Wherever a method is named below, the value is a machine-learned estimate of what it would give, not a calculation or measurement. Some random noise has been added.

ML-predicted r2SCAN | one Ni atom in an interstitial position at the interface of Ge(110) with an overlayer of Ni2Si (remark: an idealized interface) | interfacial segregation energy | -2.0 eV
The predicted interface segregation energy (referenced to the dopant inside the semiconductor, negative if the best interface site attracts it) for an interstitial Ru atom at the interface that Si(110) forms with YZn3 (relaxed from COD 2106397) (remark: an idealized interface), using ML-predicted r2SCAN, is about -2.2 eV.
Note that the ML-predicted r2SCAN+rVV10 relaxed film-substrate work of separation for an overlayer of Cu(111) on pseudobrookite-type Ta3N5(011) with Cl at 8.9 atoms per nm² at the buried interface (remark: this method failed its lab check) is 0.6 J/m2.
Applied to a single vanadium interstitial in the interfacial region of amorphous Zr0.9Y0.1O1.95/Si(001) (remark: an idealized interface; a learned potential made the glass), ML-predicted r2SCAN gives the bulk-to-interface segregation energy as -0.6 eV.
The predicted total neutral-cluster binding energy for the SiP2V complex in germanium, using ML-predicted HSE06, is 2.59 eV.
ML-predicted HSE06 puts the pair binding energy for the nearest-neighbour configuration of an extra Ru atom on the monolayer and As substituting for Se in monolayer WSe2 (remark: all defects neutral) at about 1.8 eV.
System: an interstitial Ag atom at the plane of contact between Cd and Ge(001) (remark: an idealized interface); functional: ML-predicted r2SCAN; segregation energy per atom (most stable interface position minus a position inside the semiconductor): -2.06 eV.
In the ML-predicted HSE06 description of the complex formed when the Zn interstitial joins a dopant-vacancy complex of composition SV in germanium (remark: all defects neutral), the stepwise interstitial binding energy is 4.1 eV.
The value we adopt for the ML-predicted HSE06 binding energy (energy released when two neutral defects form a neutral pair) of a single Nb atom replacing Te immediately neighbouring N on the Mo sublattice in monolayer MoTe2 is 3.0 eV.
